# Neural-network predictions for real and hypothetical materials

F2Rh in Fm-3m / ML-r²SCAN / net moment 0.002 μB per atom
cubic potassium hexafluoroantimonate / ML-r2SCAN shifted to the HSE06 gap / direct absorption at 589 nm 0.0 per μm
Gd5Sc3Sn2O16 in Cmme / ML-r²SCAN / widest phonon gap 14 cm-1
Pb2In2O7 in Fd-3m / ML-r2SCAN+U / vibrational free energy (298 K) 22 meV/atom
CaLa2GeO6 in R3 / ML-r²SCAN / electron density of states mass 3.1 m_e
MgAu8Ta2 in C2/m / ML-r²SCAN / states at the Fermi level 0.412 per eV per atom
LaRuP in P63/mmc, no. 194 / ML-r²SCAN / vibrational free energy (50 K) 30.1 meV/atom
Sr2AgSi3 in Imm2 / ML-r²SCAN / lowest plasma frequency 2.09 eV
ordered SrBiAs0.5P0.5 in P4mm, no. 99 / ML-r2SCAN+rVV10 / unscreened plasma energy of free electrons 4.93 eV
GdScGa2O6 in Pnma / ML-r2SCAN+rVV10 / volume 10.8 Å³ per atom
Pd(001) on GaN(10−10) (wurtzite structure) / ML-r2SCAN+rVV10 / spacing 1.94 Å
TiVAlFe in P4mm / ML-r²SCAN / daylight through a 10 nm film 17.1 %
Mg2ZnGe2 in P4/mbm, no. 127 / ML-r²SCAN / permittivity at 633 nm (ε1) 9.6
K6La3YSc2Se12 in P1, no. 1 / ML-r2SCAN+rVV10 shifted to the HSE06 gap / onset of direct absorption at 1 per μm 3.14 eV
K2U2W2O13 in P-6m2, no. 187 / ML-r2SCAN shifted to the HSE06 gap / predicted onset above band gap 0.241 eV
Ga14Cu5Sn21Sb4As6 in P4mm, no. 99 / ML-r²SCAN / daylight through a 10 nm film 14.7 %